crystal & space group & method & remark & result \\
\hline
Ba1 Hf1 O9 Si3 & P-6c2 & ML-r2SCAN, quasi-harmonic to first order & - & mean linear thermal expansion coefficient at 300 K from r2SCAN 2 ppm/°C \\
amorphous Gd$_{0.6}$Dy$_{0.4}$O$_{1.5}$ on top of 4H-SiC & - & ML-r2SCAN with hybrid band edges & a learned potential made the glass; this method failed a lab check; 4f levels left out & electron barrier height -0.2 eV \\
HgTl$_2$SiTe$_4$ & I$\bar{4}$2m & ML-GW (G₀W₀@r2SCAN) & - & predicted energy gap 1.1 eV \\
La2Zn & I4/mmm & ML-r²SCAN & - & formation enthalpy -0.2 eV atom⁻¹ \\
monolayer ZrSe3 on VN(100) & - & ML-r2SCAN+rVV10 with HSE06 band edges & this method failed a lab check & Schottky barrier Φ$_n$ 0.4 eV \\
Zn$_2$NiPd & Immm & ML-r²SCAN & - & bulk modulus B 162 GPa \\
trinickel phosphide (110)/indium phosphide (110) & - & ML-r2SCAN+rVV10 & this method failed a lab check & W$_{sep}$ 1.5 J/m^2 \\
W5In & Cmmm & ML-r²SCAN & - & electrical resistivity at 300 K 28 μΩ·cm \\